At the ML-r2SCAN meta-GGA level, Rh1 Ru1 Ti2 in P4/mmm shows a Poisson's ratio of 0.343.
At the ML-r2SCAN meta-GGA level, Mg1 Ni8 Zr3 in R3m shows a Poisson's ratio of 0.300.
At the ML-r2SCAN meta-GGA level, As9 Sb4 Sn1 Sr3 V3 in P-3m1 shows a Poisson's ratio of 0.252.
At the ML-r2SCAN meta-GGA level, Ac5 Sc5 Sn6 in Amm2 shows a Poisson's ratio of 0.237.
At the ML-r2SCAN meta-GGA level, Cu8 Nb9 Ni3 W4 in P-1 shows a Poisson's ratio of 0.326.
According to ML-r2SCAN meta-GGA, Fe4 Ga3 Ge1 Sr2 in P-4m2 has a Poisson's ratio of 0.274.
At the ML-r2SCAN meta-GGA level, Hf1 Mn1 Nb1 Pt1 Ta2 in P31m shows a Poisson's ratio of 0.304.
At the ML-r2SCAN meta-GGA level, Co1 Fe1 Mg1 Ta1 in F-43m shows a Poisson's ratio of 0.214.
According to ML-r2SCAN meta-GGA, Ca4 Fe7 Ge7 La1 Pd4 Sc1 in P-4m2 has a Poisson's ratio of 0.308.
According to ML-r2SCAN meta-GGA, Ca2 Hf3 Rh4 Si1 in P-4m2 has a Poisson's ratio of 0.380.
At the ML-r2SCAN meta-GGA level, C1 Nb1 V2 in Cmcm shows a Poisson's ratio of 0.250.
According to ML-r²SCAN+U, V2Si4O11 in P-1 has a Poisson's ratio of 0.263.
According to ML-r²SCAN+rVV10, Cl2 Cu1 H10 N10 Si4 in P-1 has a Poisson's ratio of 0.257.
According to ML-r2SCAN meta-GGA, Ag4 Cu4 Fe3 Re1 in Fmm2 has a Poisson's ratio of 0.356.
According to ML-r2SCAN meta-GGA, Ti2Cu2Zn in I4/mmm has a Poisson's ratio of 0.313.
According to ML-r2SCAN meta-GGA, ZrCo3Si2 in C2/m has a Poisson's ratio of 0.267.